{"formula": "Fe₃HoB₂", "sg": "P6/mmm, no. 191", "case": "(112̄4) facet", "xc": "ML-DFT (r2SCAN)", "surface energy σ [J/m²]": 2.33}